Estimated by a model fitted to DFT

| formula | symmetry | system | theory | remark | result |
|---|---|---|---|---|---|
| monoclinic ZrO2 | P21/c | Ge on Zr's site next to Si on Zr's site | ML-predicted HSE06 | - | charge-conserving binding energy for Ge_Zr(-2) + Si_Zr(-2) → Ge_Zr–Si_Zr(-4) -0.24 eV |
| bulk 2H-WSe₂ | P6₃/mmc, #194 | interstitial vanadium diffusion, net charge 0 | ML-estimated r²SCAN | - | migration barrier 1.22 eV |
| zinc-blende GaAs | F-43m | Mo_Ga-Si_As complex | ML-HSE06 | - | binding energy of the 0 complex 0.57 eV |
| wurtzite GaN | P63mc | nearest-neighbour pair of one O atom in an interstitial position and F at an interstitial site | ML-predicted HSE06 | shallow levels aren't counted | energy of the 0/-1 transition below the conduction band bottom 2.12 eV |
| 4H-SiC | - | vacancy left by a missing C atom immediately neighbouring the I-on-Si substitution | estimated HSE06 | shallow levels aren't counted | +1/0 transition level relative to the CBM (downward) 1.21 eV |
| zinc-blende ZnSe | - | complex of Si on the Zn sublattice and one C atom in an interstitial position at nearest-neighbour separation | ML-HSE06 | shallow levels aren't counted | position of the +1/0 level above the VBM 1.99 eV |
| α-Al2O3 | R-3c | nearest-neighbor pair of an extra, interstitial chromium atom and substitutional chlorine on the oxygen sublattice | ML-estimated HSE06 | - | binding energy (Fermi level at the valence band's top) -1.05 eV |
| zinc-blende GaSb | F-43m | nearest-neighbor pair of a H atom at an interstitial site and Cl on the Sb site | estimated HSE06 | - | Fermi-level-dependent binding energy at the conduction band's bottom 1.02 eV |
| wurtzite ZnO | P63mc | silicon at a zinc site paired with a Ti_Zn substitution | surrogate HSE06 | - | binding energy when E_F lies at the conduction band's bottom -0.46 eV |
| wurtzite AlN | - | As_N-Be_Al pair | estimated HSE06 | - | charge-neutral pair binding energy 1.89 eV |
| Nb | Im-3m | F_i, bcc | estimated r2SCAN | - | migration barrier 0.93 eV |
| rutile GeO2 | - | Co at an interstitial site directly beside the Be interstitial | estimated HSE06 | shallow levels aren't counted | transition level above valence band (+5/+4) 0.18 eV |